BaBeSi (P63/mmc) / ML-r2SCAN+rVV10 / predicted band gap 0.00 eV
ordered La₂Mg₀.₂₅Zn₀.₇₅MnO₆ (P1̄) / ML-r2SCAN+U and HSE06 / static dielectric constant 28.1